Properties predicted by machine learning for real and hypothetical materials (not simulated directly)

- rhombohedral AlF$_3$(10-14)/rhombohedral RbDyO$_2$(10-14) interface: ML-r²SCAN+rVV10 (remark: this method failed a lab check) work of separation 1.04 J/m²